## amorphous Si39Ge12Se28Te21
ML-r2SCAN+rVV10 results
remark: a learned potential made the glass
density: 3.91 g/cm³

## a-Si₀.₄₇Hf₀.₂₄Ta₀.₁₉La₀.₁O₂.₀₄₅
ML-r2SCAN+rVV10 results
remark: a learned potential made the glass
density: 5.30 g/cm³

## a-Hf₀.₄₂Nb₀.₃₅Si₀.₂₃O₂.₁₇₅
ML-r2SCAN+rVV10 results
remark: a learned potential made the glass
density: 5.72 g/cm³

## amorphous Si63Cr37 oxynitride with 64% N
ML-r2SCAN+rVV10 results
remark: a learned potential made the glass
density: 3.57 g/cm³

## a-Y₀.₅₈Sc₀.₂₆Zr₀.₀₉Hf₀.₀₇O₁.₅₈
ML-r2SCAN+rVV10 results
remark: a learned potential made the glass
density: 5.22 g/cm³

## a-Ga₅₉Ge₁₂Si₆Te₂₃
ML-r2SCAN+rVV10 results
remark: a learned potential made the glass
density: 5.32 g/cm³

## B₆Fe₆₁P₃₃ metallic glass
ML-DFT-r2SCAN results
remark: a learned potential made the glass
density: 6.45 g/cm³

## amorphous Ti45Al44Hf11 oxide
ML-r2SCAN+rVV10 results
remark: a learned potential made the glass
density: 4.41 g/cm³